Estimated by a model fitted to DFT

P4/mmm TiAlN2(001) [rock salt (100)] on P212121 KAs(001); ML-predicted r2SCAN+rVV10 (remark: this method failed a lab check: work of separation); ideal work of separation 0.36 J/m²
Fd-3m LaPt2(100) on Cmcm YGe3(010); ML-predicted r2SCAN+rVV10; ideal work of separation 2.95 J/m²
NbIr(101)/BeSiN₂(100) junction; ML-predicted r2SCAN+rVV10 (remark: this method failed a lab check: work of separation); ideal work of separation 3.99 J/m²
Pnnm CrB4(101) on Pm-3m YPd3(110); ML-predicted r2SCAN+rVV10; ideal work of separation 3.14 J/m²
NbGe₂(101̄0)/In(101) junction; ML-predicted r2SCAN+rVV10; ideal work of separation 1.84 J/m²
Pm-3m ScAl3(110) on P-3m1 Ag2F(01-11); ML-predicted r2SCAN+rVV10; ideal work of separation 2.61 J/m²
P63/mmc GaS(0001) on Pm-3m CsBr(100); ML-predicted r2SCAN+rVV10; ideal work of separation 0.15 J/m²
R-3m Bi(01-12) on Pnnm PtGe2(110); ML-predicted r2SCAN+rVV10; ideal work of separation 0.78 J/m²
CuAu(101) coating on fluorite-structured PbF₂(110); ML-predicted r2SCAN+rVV10 (remark: this method failed a lab check: a work of adhesion's change between two substrates); ideal work of separation 0.49 J/m²
TiN(100)/RbAu(100) junction; ML-predicted r2SCAN+rVV10 (remark: this method failed a lab check: work of separation); ideal work of separation 0.72 J/m²
Ir(001) coating on CrB-structured VB(111); ML-predicted r2SCAN+rVV10 (remark: this method has passed no lab check, and failed one on pairs that react); ideal work of separation 6.19 J/m²
P63/m Si3N4(0001) on P-3m1 La2O3(0001); ML-predicted r2SCAN+rVV10; ideal work of separation 3.25 J/m²